Estimates, from a fitted model

# ML-estimated static dielectric constant; ML-estimated forbidden gap [eV]; ML-estimated Debye temperature [K]; ML-estimated modulus of elasticity [GPa]; ML-estimated polycrystalline bulk modulus [GPa]
CsZr0.92W1.08O6 = 21.8 3.67 325 110 81
Li6YbP3 = 16.3 1.20 427 79 45.8
Fe1.97Ti0.03O3 = 23.1 2.18 579 220 210
LiLaCO4 = 12.2 6.61 435 100 86
Sn3Bi4O12 = 28.9 3.15 347 140 96
Ba4NaTa3O12 (P63mc, #186) = 36.5 4.26 372 170 123
Bi3Si2BrS8 = 33.3 1.57 212 47 34.3
Y2Pt2O7 = 12.9 2.01 446 240 216
Mg2O3 = 7.3 5.94 815 240 146
Ba3MnNb2Te9 = 23.5 0.53 159 42 34.2
Na2W0.25Mo0.75O4 = 6.0 4.49 375 69 51
La0.96Y1.04O3 = 26.7 5.70 444 180 142
Bi0.45Y0.55PO4 = 16.0 4.51 417 120 96
Ge2SeS2 = 9.2 2.22 192 31 18.6
Ba2DyNb0.95Ta0.05Ce0.018O6.04 = 40.7 3.76 428 200 147
Ba3CuIrO6 = 15.1 0.70 295 110 99